# Properties predicted by machine learning for known or invented materials

The Cd–Mg exchange defect in MgCd4S5 [I-4m2] (charge: 0) was studied in ML-r2SCAN+rVV10, where its formation energy of a pair of neighbouring anti-site defects equals -0.04 eV. Within ML-r2SCAN+rVV10 with HSE06 band edges, ML ZrSe2 contacted by Ir (111) (remark: this method failed a lab check) is found to have an electron Schottky barrier of 0.47 eV.